Output of a DFT surrogate for possibly hypothetical materials:

Calculations on Ir3NiMg2Si4 [P-4m2] with ML-DFT (r2SCAN) yield an elastic anisotropy index Aᵁ of 0.59.

With ML-DFT (r2SCAN), we obtain for SnMn5 [P31m] an elastic constant C13 of 30 GPa.

Calculations on CaSrZrO4 [I4mm] with ML-r2SCAN + SOC yield a k-linear spin-splitting coefficient of the valence band of 0.0922 eV Å.

With ML-DFT (r2SCAN), we obtain for SnGa2AuBa [I4mm] a minimum unscreened plasma energy over polarizations of 3.55 eV.

Calculations on a vacancy on the Al sublattice (V(Al)) in AlYSe2 [R3m] (growth conditions giving the lowest defect formation energy) with ML-r2SCAN+rVV10 with HSE06 band edges (remark: further charges may be stable) yield a formation energy in the -1 charge state with the Fermi level at the valence band maximum of 0.66 eV.

With ML-DFT (r2SCAN), we obtain for IrAg5NiFe8Sc5 [P-4m2] a spin polarization of the current of 52 %.

With ML-DFT (r2SCAN), we obtain for Ti2Cu3Sr3 [Cmcm] an ε_2^inter(5 eV) of 3.81.

With ML-DFT (r2SCAN), we obtain for Ir8ScMgCe2 [F-43m] a spin polarization ratio at the Fermi level of 10 %.